Predictions of a model fitted to DFT for known or invented materials (not calculations):

When the (201) surface of Sc2AgGa2 (P4/mbm) is calculated with ML-r²SCAN+rVV10, the electron work function is 4.1 eV.